{"formula": "monoclinic tin vanadium fluoride (Sn2VF8)", "sg": "C2/m, #12", "xc": "ML-r²SCAN+U and PBEsol+U", "low-frequency dielectric constant": 19}
{"formula": "rhombohedral Nd2Co7Rh7S21O3", "sg": "R-3, #148", "xc": "ML-r²SCAN", "low-frequency dielectric constant": 23}
{"formula": "rhombohedral SrMn(CO3)2", "sg": "R-3, #148", "xc": "ML-r²SCAN+U, with HSE06's ε∞", "low-frequency dielectric constant": 10}
{"formula": "tetragonal ordered ZnTe0.2S0.8", "sg": "I-4m2, #119", "xc": "ML-r²SCAN+rVV10", "low-frequency dielectric constant": 9}
{"formula": "monoclinic YGeF7", "sg": "C2, #5", "xc": "ML-r²SCAN", "low-frequency dielectric constant": 6.2}
{"formula": "monoclinic platinum titanium oxide (Pt2TiO6)", "sg": "C2/m, #12", "xc": "ML-r²SCAN+U+rVV10 and HSE06", "low-frequency dielectric constant": 20}
{"formula": "SiF4", "sg": "I4/mmm", "xc": "ML-r²SCAN", "low-frequency dielectric constant": 4.5}
{"formula": "tetragonal ordered MgSe0.5S0.5", "sg": "I-42d, #122", "xc": "ML-r²SCAN", "low-frequency dielectric constant": 6.5}
{"formula": "trigonal zinc gold indium oxide (Zn3AuInO5)", "sg": "P3m1, #156", "xc": "ML-r²SCAN", "low-frequency dielectric constant": 10}
{"formula": "tetragonal Bi2SeSF2", "sg": "P4mm, #99", "xc": "ML-r²SCAN", "low-frequency dielectric constant": 86}
{"formula": "Mg4HgS5", "sg": "Cmc21", "xc": "ML-r²SCAN", "low-frequency dielectric constant": 8}
{"formula": "tetragonal InAsSe4", "sg": "I41/amd, #141", "xc": "ML-HSE", "low-frequency dielectric constant": 11}
{"formula": "monoclinic magnesium gallium niobium oxide (MgGa11Nb3O24)", "sg": "Cm, #8", "xc": "ML-r²SCAN", "low-frequency dielectric constant": 17}
{"formula": "Sc2MgO4", "sg": "I4/mmm", "xc": "ML-r²SCAN", "low-frequency dielectric constant": 32}
{"formula": "monoclinic Mg2Mn3Fe2NiI2O15", "sg": "C2, #5", "xc": "ML-r²SCAN+U and HSE06", "low-frequency dielectric constant": 12}
{"formula": "orthorhombic rubidium iron gallium oxide (Rb3Fe2GaO6)", "sg": "P2221, #17", "xc": "ML-r²SCAN and HSE06", "low-frequency dielectric constant": 10}
{"formula": "monoclinic ordered CoBMo0.5W0.5O6", "sg": "Pm, #6", "xc": "ML-r²SCAN+U and HSE06", "low-frequency dielectric constant": 12}
{"formula": "rhombohedral Na2TbB3O8", "sg": "R-3c, #167", "xc": "ML-r²SCAN", "low-frequency dielectric constant": 8}
{"formula": "monoclinic rubidium lutetium beryllium fluoride (RbLuBeF6)", "sg": "P21/m, #11", "xc": "ML-HSE", "low-frequency dielectric constant": 7}
{"formula": "hexagonal lutetium gallium oxide (LuGaO3)", "sg": "P63cm, #185", "xc": "ML-r²SCAN+rVV10", "low-frequency dielectric constant": 12}
{"formula": "orthorhombic sodium palladium oxide (Na2PdO2)", "sg": "Immm, #71", "xc": "ML-r²SCAN", "low-frequency dielectric constant": 8}
{"formula": "BiSbP2S", "sg": "R3m", "xc": "ML-r²SCAN and r²SCAN+rVV10", "low-frequency dielectric constant": 49}
{"formula": "monoclinic Er2SiS5", "sg": "C2/c, #15", "xc": "ML-HSE", "low-frequency dielectric constant": 13}
{"formula": "orthorhombic CaLaO(BO3)", "sg": "Pnma, #62", "xc": "ML-r²SCAN", "low-frequency dielectric constant": 12}
{"formula": "Fe2Ti8O19", "sg": "C2/m", "xc": "ML-r²SCAN+U and PBEsol+U", "low-frequency dielectric constant": 71}
{"formula": "triclinic calcium zinc chromium oxide (Ca2ZnCrO6)", "sg": "P-1, #2", "xc": "ML-r²SCAN+U and HSE06", "low-frequency dielectric constant": 26}
{"formula": "monoclinic Si2Se3", "sg": "Cm, #8", "xc": "ML-r²SCANh", "low-frequency dielectric constant": 5.7}
{"formula": "monoclinic actinium phosphide (AcP5)", "sg": "P21/m, #11", "xc": "ML-HSE", "low-frequency dielectric constant": 14}
{"formula": "tetragonal ordered Rb0.5Li0.5VHgO4", "sg": "P-42m, #111", "xc": "ML-r²SCAN", "low-frequency dielectric constant": 11}
{"formula": "tetragonal strontium scandium iron oxide (SrScFeO4)", "sg": "I4mm, #107", "xc": "ML-r²SCAN+U and HSE06", "low-frequency dielectric constant": 33}
{"formula": "tetragonal ordered Sc0.5Ga0.5N", "sg": "I-42d, #122", "xc": "ML-r²SCAN", "low-frequency dielectric constant": 13}
{"formula": "monoclinic LaAgSeS", "sg": "P2/c, #13", "xc": "ML-r²SCAN", "low-frequency dielectric constant": 18}